crystal  symmetry  system  method  remark  result
crystalline Tc3Ta on amorphous ZrO2 with 2 O/nm² between them  -  -  ML-r2SCAN  a learned potential made the glass; this method failed a lab check  WF_eff 4.1 eV
interface of Ge with InxAl1−xP (x = 0.6875), strained to Si (001)  -  -  ML-HSE06+SOC  this method failed a lab check  valence-band edge of Ge above that of In0.6875Al0.3125P 1.1 eV
FeGaGe2  I4/mmm  -  ML-r2SCAN  -  ρ(300 K) 47 μΩ-cm
amorphous SiYAlOxNy (Si:Y:Al = 88:8:4, O:N = 63:37)  -  -  ML-r²SCAN+rVV10  a learned potential made the glass  ΔE_f -2.2 eV per atom
Ga3SnGeSbPb3O14  P63/mmc  (10-11) surface  ML-r2SCAN  -  E_surf 1.0 J m-2
amorphous SiAlZrOxNy (Si:Al:Zr = 60:32:8, O:N = 67:33)  -  -  ML-r²SCAN+rVV10  a learned potential made the glass  E 143 GPa
Sr4ThC9  Im-3m  -  ML-r²SCAN+rVV10  -  E_f -0.2 eV per atom
Ta2IrTeS  P3m1, no. 156  -  ML-r²SCAN+rVV10  -  modulus of rigidity 33 GPa
amorphous ZrSiHfOxNy (Zr:Si:Hf = 69:16:15, O:N = 68:32)  -  -  ML-r²SCAN with HSE06's shift  a learned potential made the glass; this method failed a lab check  estimated Tauc bandgap E_g 3.5 eV
Al (110)–ML GeS interface  -  -  ML-r²SCAN+rVV10 with HSE06 band edges  this method failed a lab check  n-type Schottky barrier height 0.9 eV
SiSn7P8  C2/c, no. 15  -  ML-r²SCAN+rVV10  -  compression modulus 49 GPa
Be3PON3 (150) surface  Cmc2_1, no. 36  -  ML-r²SCAN+rVV10  -  valence band maximum below the vacuum level 6.2 eV